Learned estimates of DFT results for possibly hypothetical materials (not simulated directly).

| crystal | space group | method | elastic shear modulus [GPa] |
|---|---|---|---|
| La2PdMn | Pmmn | ML-r²SCAN | 15.3 |
| Co<sub>4</sub>Sn | Pm-3m, cubic | ML-r²SCAN | 60 |
| La2Sb6IrRh | Pbcm | ML-r²SCAN | 42.8 |
| Ca3FeZn3 | C2/m | ML-r²SCAN | 17.0 |
| TiVIrPt | Pmmm, orthorhombic | ML-r²SCAN | 120 |
| SrGaPbI<sub>4</sub>Br<sub>2</sub> | C2/m, monoclinic | ML-r²SCAN | 4.15 |
| MgAg6F12 | P-4m2 | ML-r²SCAN | 15.7 |
| MgNiCl<sub>4</sub> | R-3m, rhombohedral | ML-r2SCAN+U+rVV10 | 15.5 |
| Mg<sub>3</sub>Te<sub>2</sub>In | P4/mmm, tetragonal | ML-r²SCAN | 17.8 |
| Sr<sub>2</sub>(CN<sub>2</sub>)F<sub>2</sub> | P6<sub>3</sub>/mmc, hexagonal | ML-r2SCAN+rVV10 | 14.8 |
| Ge<sub>23</sub>SiO<sub>48</sub> | C2, monoclinic | ML-r²SCAN | 30.3 |
| LiV4O10 | P-1 | ML-r2SCAN+U | 34.8 |
| Y<sub>9</sub>Al<sub>4</sub>Cr<sub>3</sub>Te<sub>24</sub> | P-1, triclinic | ML-r²SCAN | 20.2 |
| Al<sub>9</sub>Co<sub>4</sub>Sn<sub>3</sub>Ir<sub>8</sub> | P1, triclinic | ML-r²SCAN | 91 |
| Ba2CdMg2As2F4 | I4/mmm | ML-r²SCAN | 33.6 |
| Li<sub>3</sub>Mn<sub>4</sub>ThO<sub>12</sub> | Im-3, cubic | ML-r²SCAN | 120 |
| Sr<sub>3</sub>Co<sub>2</sub>Si<sub>2</sub> | I4/mcm, tetragonal | ML-GGA-PBEsol | 23.2 |
| Ti<sub>3</sub>S | P4<sub>2</sub>/n, tetragonal | ML-r2SCAN+rVV10 | 80 |
| PbIr4O10 | Pnnm | ML-r2SCAN+rVV10 | 93 |
| SrSc7U7WF48 | Fm-3m | ML-r2SCAN+U | 32.9 |
| Y8As3Te4 | C2/m | ML-r²SCAN | 39.7 |
| Ba<sub>2</sub>Au<sub>6</sub>Si<sub>3</sub> | P-62m, hexagonal | ML-r²SCAN | 22.2 |
| Mg<sub>2</sub>Co<sub>3</sub> | Immm, orthorhombic | ML-r²SCAN | 51 |
| Ba3CoIr2O9 | P63/mmc | ML-r²SCAN | 47.6 |